1. amorphous Al79Zn21 oxide: ML-r2SCAN+rVV10 (remark: a learned potential made the glass) formation energy -2.93 eV/atom
2. CoAl(110) in contact with B-terminated TiB2(0001): ML-r2SCAN+rVV10 (remark: this method failed a lab check) work of separation 4.61 J/m²
3. Y2Ga3Al3 (space group Pmmm): ML-DFT (r2SCAN) bulk modulus 77 GPa
4. La5Sc10Ge3As7 (space group P31c): ML-DFT (r2SCAN) shear modulus 45.4 GPa
5. PdRb2Cl6 (100) (space group Fm-3m, No. 225): ML-r2SCAN+rVV10 ionization potential 6.45 eV
6. Cu2HfSc (space group Fm-3m, No. 225), neutral Cu monovacancy (V_Cu), Cu-rich chemical potentials: ML-DFT (r2SCAN) formation energy 1.15 eV
7. SnS2(0001)/La2TiO5(100) interface: ML-r2SCAN+rVV10 with HSE06 band edges valence offset (film less substrate) -0.74 eV
8. PbPd2Cd2I14 (space group Cm, No. 8): ML-r2SCAN+rVV10 hole mass 1.40 m_e